Machine-learning estimates, not calculations

Within surrogate r²SCAN+rVV10, a hexagonal Pt₂Si₃(0001)/orthorhombic InS(010) junction (remark: this method failed a lab check: work of separation) is found to have a work of separation of 1.46 J m⁻².
Within surrogate r²SCAN+rVV10, a cubic Pt(100)/rhombohedral Sb₂Te₃(0001) junction (remark: this method failed a lab check: work of separation) is found to have a work of separation of 1.88 J m⁻².
a cubic HfB₁₂(111)/cubic Mo(111) junction was studied in surrogate r²SCAN+rVV10, where its work of separation equals 5.59 J m⁻².
Within surrogate r²SCAN+rVV10, a cubic Nb(110)/hexagonal HfB₂(0001) junction is found to have a work of separation of 6.78 J m⁻².
Within surrogate r²SCAN+rVV10, a tetragonal Ni₃P(110)/rhombohedral CuRhO₂(01-12) junction (remark: this method failed a lab check: work of separation) is found to have a work of separation of 2.02 J m⁻².
Pnma NiGe(011) on P63/mmc Li3As(10-11) was studied in surrogate r²SCAN+rVV10 (remark: this method failed a lab check: work of separation), where its work of separation equals 1.32 J m⁻².
an orthorhombic Ag₃Sn(001)/orthorhombic CuSe₂(101) junction was studied in surrogate r²SCAN+rVV10, where its work of separation equals 0.89 J m⁻².
a hexagonal Ti₂AlN(10-10)/monoclinic Pt₆Si₅(001) junction was studied in surrogate r²SCAN+rVV10, where its work of separation equals 2.48 J m⁻².